## RaPtV₂O₈ (space group No. 147)
ML-DFT (r2SCAN) results
hole effective mass: 3.6 mₑ